Estimates, from a fitted model

For each compound: ML-estimated Debye temperature θ_D [kelvin]; ML-estimated bulk modulus [GPa]; ML-estimated formation enthalpy [eV per atom]
BaIrSi2: 270 84 -0.73
KHgBiS3: 160 25.6 -0.62
cubic BaSnS3 (Pm-3m, No. 221): 300 63 -1.35
Ga1.7B0.3O3: 530 160 -2.32
P-62m CeMgAs: 270 62 -1.02
MgPt3C: 210 195 -0.32
SmSbOsO: 260 122 -1.64
HfIr2B2: 270 277 -0.73
Ru0.4Os0.6: 500 376 -0.03
YSc3: 300 51 -0.13
NaP2: 320 27.1 -0.40
Au0.62Pt0.38Te2: 180 51 -0.15
LaPt0.21Si1.79: 360 93 -0.84
Pt0.6Rh0.4: 330 272 0.00
Eu4NiO7: 380 164 -3.04
SSb: 200 26.8 -0.27
MgCoNi5Rh: 410 167 -0.14
hexagonal GdBa6Sn6 (P6/mmm, No. 191): 180 32.5 -0.78
Lu6Y23: 210 42.0 -0.09
orthorhombic GdH8Se2O12 (Pnma, No. 62): 300 31.1 -1.31
Sr3Ta2ZnO9: 360 150 -3.14
Zr3Ge2: 380 126 -0.92
BaFe1.97Co0.03As2: 300 68 -0.62
CeGa2Mo2C: 330 143 -0.44
LuGeTa: 250 125 -0.66
KAgV2O6: 280 41.2 -2.09
P63/mmc Re0.5Mo0.5: 380 302 0.00
Co0.92Fe1.08CrGa: 420 180 -0.13
SrRh2Sn9: 220 72 -0.41
Li2FeIn3: 230 54 -0.16
Nd3Tm2Fe3P3O6: 340 111 -2.51
Co2Sm(CuO2)4: 370 137 -1.44